ML-r2SCAN+rVV10 gives Ba12Sb2As3PBr6 (space group C2/m, monoclinic) a distance to the next valence band of 0.00 eV.
ML-r2SCAN+rVV10 gives Hg2SeO2F2 (space group P2/c) a distance to the next valence band of 0.05 eV.
ML-r2SCAN+rVV10 predicts that KAlSe2 (space group I4/mcm) has a distance to the next valence band of 0.05 eV.
ML-r²SCAN predicts that Sn3HfF10 (space group Cmcm, orthorhombic) has a distance to the next valence band of 0.00 eV.
ML-r2SCAN+rVV10 gives Tb6NiBr10 (space group P-1) a distance to the next valence band of 0.14 eV.
ML-r²SCAN predicts that lithium chloride (LiCl) (space group I-43m, cubic) has a distance to the next valence band of 0.00 eV.
ML-r²SCAN gives LaAsOS2 (space group P21/c, monoclinic) a distance to the next valence band of 0.00 eV.
ML-r2SCAN+rVV10 predicts that C24H14 (space group P21/c, monoclinic) has a distance to the next valence band of 0.00 eV.
ML-r2SCAN+rVV10 gives Ga2AgTlBr8 (space group R-3, rhombohedral) a distance to the next valence band of 0.00 eV.
ML-r2SCAN+rVV10 predicts that Sr2Se3 (space group C2/c, monoclinic) has a distance to the next valence band of 0.04 eV.
ML-r²SCAN gives ULu6O12 (space group R-3, rhombohedral) a distance to the next valence band of 0.00 eV.
ML-r2SCAN+rVV10 gives In2Ta10Sm3Cs15S40 (space group Pm, monoclinic) a distance to the next valence band of 0.00 eV.
ML-r2SCAN+rVV10 predicts that SrBa5Te6 (space group C2/c, monoclinic) has a distance to the next valence band of 0.00 eV.
ML-r2SCAN+rVV10 gives C16H14N4OS (space group P-1, triclinic) a distance to the next valence band of 0.04 eV.
ML-r2SCAN+rVV10 gives CsIn2AcI6 (space group Pbcm) a distance to the next valence band of 0.01 eV.
ML-r2SCAN+rVV10 predicts that ordered Cs1.5Li1.5As (space group R-3m, rhombohedral) has a distance to the next valence band of 0.01 eV.
ML-r²SCAN gives BaTh(VO4)2 (space group C2/c) a distance to the next valence band of 0.00 eV.
ML-r²SCAN gives SnHoF5 (space group Immm, orthorhombic) a distance to the next valence band of 2.36 eV.
ML-r2SCAN+rVV10 predicts that ordered ZnBr0.4Cl1.6 (space group Pbcn, orthorhombic) has a distance to the next valence band of 0.00 eV.
ML-r²SCAN gives ordered Ba1.5Sr0.5Sn (space group P43212, tetragonal) a distance to the next valence band of 0.00 eV.
ML-r²SCAN predicts that Rb3SbO8 (space group I-42m, tetragonal) has a distance to the next valence band of 0.06 eV.
ML-r²SCAN gives PdZnO3 (space group Pnma, orthorhombic) a distance to the next valence band of 0.01 eV.
ML-r²SCAN predicts that ZnBa2Si2O7 (space group P-421m, tetragonal) has a distance to the next valence band of 0.01 eV.
ML-r2SCAN+rVV10 gives PaBr4Cl (space group I4/m, tetragonal) a distance to the next valence band of 0.04 eV.
ML-r2SCAN+rVV10 predicts that ordered Ba2Mg0.75Zn0.25As2 (space group Cmc21, orthorhombic) has a distance to the next valence band of 0.01 eV.
ML-r²SCAN predicts that Cs6H5F (space group C2/m, monoclinic) has a distance to the next valence band of 0.07 eV.
ML-r²SCAN predicts that KTl2F3 (space group C2/c, monoclinic) has a distance to the next valence band of 0.13 eV.
ML-r²SCAN gives PbHfSi2O7 (space group C2, monoclinic) a distance to the next valence band of 1.02 eV.
ML-r2SCAN+rVV10 gives Ag3ScP4Se13 (space group C2/c, monoclinic) a distance to the next valence band of 0.00 eV.
ML-r2SCAN+rVV10 predicts that xenon dibromide (XeBr2) (space group Pmc21, orthorhombic) has a distance to the next valence band of 0.00 eV.
ML-r²SCAN gives Ga4CuO7 (space group C2/c, monoclinic) a distance to the next valence band of 0.11 eV.
ML-r2SCAN+rVV10 predicts that ordered NaI0.6Br0.4 (space group C2/m, monoclinic) has a distance to the next valence band of 0.00 eV.